Surrogate-model predictions for materials that may not exist

We ran ML-r2SCAN+rVV10 on Hg3Rb2Se4 (space group Ibam, orthorhombic) and found that its mean atomic volume is 30.7 Å3/atom.

We ran ML-DFT (r2SCAN) on Ti3SiC2 (space group P-4m2, tetragonal) and found that its mean atomic volume is 12.0 Å3/atom.